Approximate values: calculated results with some random noise added.

Within the approximate PBE0 approximation, the binding energy for (F(O)-Va(O))^{3+} from F(O)^{+} + Va(O)^{2+} (energy cost of separating the pair) for a vacancy–F defect pair (VO–FO) in C-type yttrium oxide takes the value -0.2 eV.
System: interstitial H next to interstitial H in CaF2 (Fm-3m); functional: approximate HSE06; binding energy for (H(i)-H(i))^{2+} from H(i)^{+} + H(i)^{+} (energy cost of separating the pair): about 0.0 eV.
The table lists the approximate HSE06 binding energy for (N(O)-Si(Hf))^{5+} from N(O)^{5+} + Si(Hf)^{0} (energy cost of separating the pair) for a Si–N defect pair (SiHf–NO) in ferroelectric orthorhombic hafnium oxide (remark: N_O–Si_Hf(+5) has rearranged away from the named sites; N_O–Si_Hf(+5) may not be converged; the host may rearrange around N_O(+5); N_O(+5) may not be converged) as about 3.15 eV.
Modelling a vacancy–As defect pair (VCd–AsTe) in cadmium telluride (remark: As_Te–v_Cd can rearrange into a lower defect) with approximate HSE06, one finds that the binding energy for Fermi level at the conduction band minimum (energy cost of separating the pair) is about -0.40 eV.
The value we adopt for the approximate r2SCAN binding energy for (La(Zr)-Va(O))^{+} from La(Zr)^{-} + Va(O)^{2+} (energy cost of separating the pair) of La on Zr's site next to a vacancy of O in ZrSiO4 (I41/amd) is about 1.24 eV.
Going by approximate HSE06, the binding energy for Fermi level at the host's own trapped hole's level (energy cost of separating the pair) for C on O's site next to interstitial F in bixbyite In2O3 (Ia-3) (remark: C_O–F_i(+3) can rearrange into a lower defect; C_O–F_i(+3) may not be converged; C_O(+6) may not be converged; F_i(+1) can rearrange into a lower defect; F_i can rearrange into a lower defect) should be about -3.12 eV.
The approximate HSE06 functional places the binding energy for Fermi level at the conduction band minimum (energy cost of separating the pair) for a Ta–Al defect pair (TaHf–AlHf) in monoclinic hafnium oxide (P2_1/c) at -0.1 eV.
Approximate r2SCAN predicts the binding energy for (C(N)-Ca(Ga))^{-} from C(N)^{0} + Ca(Ga)^{-} (energy cost of separating the pair) for a Ca–C defect pair (CaGa–CN) in gallium nitride to be 0.36 eV.
For the binding energy for (Al(La)-H(i))^{-} from Al(La)^{0} + H(i)^{-} (energy cost of separating the pair) of a H–Al defect pair (H(i)–Al(La)) in hexagonal lanthanum oxide (P-3m1), approximate PBE0 yields 0.54 eV.
System: a Li–Li defect pair (LiZn–LiZn) in monoclinic IGZO (P2/m, chemically ordered alloy); functional: approximate r2SCAN; binding energy for (Li(Zn)-Li(Zn))^{-} from Li(Zn)^{-} + Li(Zn)^{0} (energy cost of separating the pair): about -0.39 eV.
What does approximate HSE06 give for the binding energy for Fermi level at the conduction band minimum (energy cost of separating the pair) of an O–F defect pair (O(i)–F(O)) in monoclinic gallium oxide (remark: F_O–O_i(-1) has rearranged away from the named sites)? about 2.6 eV.
